Estimates, from a fitted model

For each compound: ML-estimated atomic volume [Å³]; ML-estimated formation enthalpy [eV/atom]
Ag2U3Se2O14 15.07 -2.17
triclinic Zr6UMnO14 (P-1) 12.16 -3.56
Ce0.05U0.95 21.4 -0.03
Rb2UCrO12Br2 17.31 -1.41
P6U1.98V0.02O19 14.67 -2.75
U2Mn2Cu2H2O9 11.92 -2.19
Pa2S3O14 14.73 -2.36
SrU2S2O11 14.50 -2.61